Values estimated by a neural network for real and hypothetical materials (not simulated directly):

| Formula | Symmetry | Theory | Result |
|---|---|---|---|
| Cu3ZnW4O16 | P1 | ML-r2SCAN meta-GGA | shear modulus G 57 GPa |
| Ba2ScP2 | Ibam | ML-r²SCAN+rVV10 | bulk modulus B0 43.1 GPa |